Estimates, from a fitted model

Columns: ML-estimated formation enthalpy [eV atom⁻¹]; ML-estimated highest phonon frequency [cm⁻¹]; ML-estimated atomic volume [Å³]; ML-estimated bulk modulus [GPa]; ML-estimated modulus of rigidity [GPa]
Si2Se3 | -0.51 580 26.4 18.8 11.0
Ti0.8La0.2H1.5 | -0.51 1376 9.71 104 48.6
V2Zn3S8 [Cmce] | -0.84 479 20.9 36.9 19.1
Na3TaO4 | -2.55 709 12.18 76 46.5
Co5F12 | -2.27 560 11.84 73 33.9
Ca3Zn22 [I41/amd] | -0.22 251 16.67 72 46.2
HfAl0.72Zn2.28 | -0.37 291 16.43 108 65
Na0.21Te0.79 [Pm-3m] | -0.27 149 33.7 21.4 8.5